Estimates, from a fitted model

# ML-estimated lattice constant a [Å]; ML-estimated enthalpy of formation ΔH_f [eV/at.]; ML-estimated Young's modulus [GPa]; ML-estimated θ_D [K]
ScCo2Si (Fm-3m), 6.257, -0.68, 227, 510
Cs3Bi1.83Sb0.17Br9 (P-3m1), 8.38, -1.36, 17.8, 120
LuFe4Si8 (I4/mmm), 6.63, -0.42, 272, 600
Li2CaGeF8 (I-4), 5.563, -3.30, 59, 390
SrNi2As1.934P0.066 (I4/mmm), 4.092, -0.70, 79, 250
Ce0.6Nd0.4O1.925 (Fm-3m), 5.480, -3.76, 209, 440
GeSiSe (P4/nmm), 3.910, -0.25, 67, 280
Mn3Sn0.4N0.86F0.6 (Pm-3m), 4.187, -0.70, 165, 400